Surrogate-model predictions for possibly hypothetical materials:

Formula & Space group & Theory & Transverse elastic wave velocity vt [km s⁻¹] \\
\hline
TiTaCo2Ir2Cu2 & P-4m2 & ML-r2SCAN & 2.41 \\
TlSn2I5 & I4/mcm & ML-r2SCAN+rVV10 & 1.30 \\
NdNi2P2 & I4/mmm & ML-r2SCAN & 3.44 \\
Ba4Au3Si & Pmm2 & ML-r2SCAN & 1.33 \\
AgCoO3 & R-3 & ML-r2SCAN+U & 2.99 \\
HfYRh4Zn2 & P4/mmm & ML-r2SCAN & 2.46 \\
YGeNi2As2 & P63/mmc & ML-r2SCAN & 2.61 \\
PdRuSc6 & P-6m2 & ML-r2SCAN & 2.26 \\
BaPdO(SbO4) & C2/c & ML-r2SCAN & 2.18 \\
Hf6V2Ge4MoPb2 & P4/mbm & ML-r2SCAN & 2.38 \\
ZrOs2 & P63/mmc & ML-r2SCAN & 2.43 \\
V4Mo3Ni & Pmmm & ML-r2SCAN & 3.16 \\
Mg6CoAg6Ge2 & P4/nmm & ML-r2SCAN & 2.24 \\
K5SiAs3 & Pnma & ML-r2SCAN+rVV10 & 2.07 \\
BeSnSb2 & P42/mmc & ML-r2SCAN & 2.35 \\
Mg3Pd4In & R-3m & ML-r2SCAN & 2.00 \\
Fe3Ni3Cu2 & Cmc21 & ML-r2SCAN & 2.82 \\
YHfScNi5Rh5 & P-4m2 & ML-r2SCAN & 2.79 \\
LaPd4Ge & Cmmm & ML-r2SCAN & 2.01 \\
SmTi2B6 & P6/mmm & ML-r2SCAN & 6.00 \\
Rb2GdYSe4 & P-3m1 & ML-r2SCAN+rVV10 & 2.26 \\
In(SeO3)I & Cmcm & ML-r2SCAN+rVV10 & 1.97 \\
ZnH23Rh10C10N5O11 & P21 & ML-r2SCAN+rVV10 & 2.16 \\
Hf8PtGa2 & P31m & ML-r2SCAN & 1.89 \\